NiGd4Si3O13 in No. 173 by ML-DFT-r2SCAN → estimated bandgap energy 2.9 eV